Ru(0001) on Cu2O(111) (cuprite structure)
functional: ML-r2SCAN+rVV10
remark: this method failed a lab check
work of separation W_sep: 2.7 J m-2

CuAu(101) on MgWO4(010) (wolframite structure)
functional: ML-r2SCAN+rVV10
remark: this method failed a lab check
work of separation W_sep: 0.6 J m-2

Au (111) bonded to ZrC (110)
functional: ML-r2SCAN+rVV10
remark: this method failed a lab check
work of separation W_sep: 3.0 J m-2

Al₃Sc (111) bonded to SrMoO₄ (112)
functional: ML-r2SCAN+rVV10
remark: this method failed a lab check
work of separation W_sep: 0.9 J m-2